{"compound": "CdSe", "space_group": "R3m", "method": "ML-r²SCAN", "vibrational contribution to the free energy at 600 K [meV per atom]": -222}
{"compound": "CsKAgF6", "space_group": "Cm, No. 8", "method": "ML-r²SCAN", "vibrational contribution to the free energy at 600 K [meV per atom]": -148}
{"compound": "CsBr2F7", "space_group": "P21/c, No. 14", "method": "ML-r²SCAN", "vibrational contribution to the free energy at 600 K [meV per atom]": -148}
{"compound": "Hf6O", "space_group": "P-31m, No. 162", "method": "ML-r²SCAN", "vibrational contribution to the free energy at 600 K [meV per atom]": -171}
{"compound": "KAlH4 (potassium alanate)", "space_group": "Cmcm, No. 63", "method": "ML-r²SCAN", "vibrational contribution to the free energy at 600 K [meV per atom]": 34}
{"compound": "PrBeSbO", "space_group": "P4/nmm, No. 129", "method": "ML-r²SCAN", "vibrational contribution to the free energy at 600 K [meV per atom]": -106}
{"compound": "Sr2Ta15O32", "space_group": "R-3, No. 148", "method": "ML-r²SCAN", "vibrational contribution to the free energy at 600 K [meV per atom]": -57}
{"compound": "GdAuS2", "space_group": "P21/c, No. 14", "method": "ML-r²SCAN", "vibrational contribution to the free energy at 600 K [meV per atom]": -180}
{"compound": "SrAl2Te2Se2", "space_group": "Cccm", "method": "ML-r²SCAN+rVV10", "vibrational contribution to the free energy at 600 K [meV per atom]": -182}
{"compound": "Ta4Ag4Te3Se11O8", "space_group": "Cm, No. 8", "method": "ML-r²SCAN", "vibrational contribution to the free energy at 600 K [meV per atom]": -154}
{"compound": "NaPbBrF2", "space_group": "P4mm", "method": "ML-r²SCAN", "vibrational contribution to the free energy at 600 K [meV per atom]": -177}
{"compound": "CaYCuSe2S", "space_group": "Cmcm, No. 63", "method": "ML-r²SCAN", "vibrational contribution to the free energy at 600 K [meV per atom]": -169}